Calculated results with some random noise added

We ran approximate HSE06 on the N_O-Sn_Si complex in α-quartz SiO2 and found that its binding energy in the neutral charge state is 0.15 eV. When the C_N-O_N complex in wurtzite GaN is calculated with approximate HSE06, the binding energy at E_F = the conduction band's bottom is 0.73 eV. We ran approximate HSE06 on an extra F atom between lattice sites in the first coordination shell of one Al atom in place of a host Hf atom in monoclinic HfO2 in P21/c (remark: Al_Hf–F_i(0) can rearrange into a lower defect; Al_Hf–F_i can rearrange into a lower defect; the host may rearrange around F_i(0); F_i can rearrange into a lower defect) and found that its pair binding energy (Al_Hf(0) + F_i(0) → Al_Hf–F_i(0)) is 2.25 eV. When Bi on the Si site paired with a Bi atom occupying a Si site in diamond cubic Si is calculated with approximate HSE06, the binding energy (positive if they attract) (Bi_Si(0) + Bi_Si(0) → Bi_Si–Bi_Si(0)) is 0.09 eV. When O on C's site next to a vacancy of C in 3C-SiC is calculated with approximate HSE06, the fixed-charge binding energy for O_C(+2) + v_C(0) → O_C–v_C(+2) is 0.65 eV. When O on the C sublattice immediately neighbouring the Mg-on-C substitution in diamond is calculated with approximate HSE06, the fixed-charge binding energy for Mg_C(+1) + O_C(+1) → Mg_C–O_C(+2) is 4.29 eV. We ran approximate HSE06 on the Al_Zr-Mg_Hf complex in Hf0.5Zr0.5O2 in hafnia's polar orthorhombic form, with Hf and Zr in alternate (001) planes (remark: Al_Zr–Mg_Hf can rearrange into a lower defect) and found that its energy released by the reaction Al_Zr(-1) + Mg_Hf(-2) → Al_Zr–Mg_Hf(-3) is 0.05 eV. We ran approximate HSE06 on the Mg_Ga substitutional defect immediately neighbouring substitutional Si on the As site in ZB GaAs and found that its binding energy at E_F = the valence band's top is 0.27 eV. We ran approximate HSE06 on a single Sr atom replacing La directly beside N at a site normally held by O in hexagonal La2O3 (remark: the host may rearrange around N_O–Sr_La(0)) and found that its binding energy in the neutral charge state is 1.34 eV. We ran approximate HSE06 on Si in place of one In atom next to the In vacancy in zinc-blende InP (remark: Si_In–v_In(+1) can rearrange into a lower defect; the host may rearrange around Si_In–v_In(+1); Si_In–v_In can rearrange into a lower defect; v_In(0) can rearrange into a lower defect; the host may rearrange around v_In(0); v_In can rearrange into a lower defect) and found that its charge-conserving binding energy for Si_In(+1) + v_In(0) → Si_In–v_In(+1) is -0.18 eV. When a vacant N site next to a H interstitial in BN in F-43m is calculated with approximate HSE06 (remark: v_N–H_i can rearrange into a lower defect; v_N can rearrange into a lower defect), the binding energy in the neutral charge state is 5.39 eV. We ran approximate HSE06 on a single Y atom replacing Sn in the first coordination shell of In occupying one Sn site in romarchite (SnO) and found that its binding energy (positive if they attract) (Fermi level at the conduction band's bottom) is 0.27 eV. We ran approximate HSE06 on C on S's site next to W on Mo's site in bulk 2H-MoS2 and found that its E_B (neutral) is -0.01 eV. We ran approximate HSE06 on F on the O sublattice in the first coordination shell of N at a site normally held by O in θ-Al2O3 and found that its binding energy (positive if they attract) (F_O(+1) + N_O(-1) → F_O–N_O(0)) is 1.33 eV. We ran approximate HSE06 on a C_N substitution next to a Zn_Al substitution in wurtzite AlN in P63mc and found that its binding energy (positive if they attract) (Fermi level at the conduction band's bottom) is -0.69 eV. When the Ti_Hf-V_O complex in hafnon, HfSiO4 is calculated with approximate HSE06 (remark: some electrons of Ti_Hf–v_O(-3) may be the host's own), the energy released by the reaction Ti_Hf(-1) + v_O(-2) → Ti_Hf–v_O(-3) is 0.21 eV.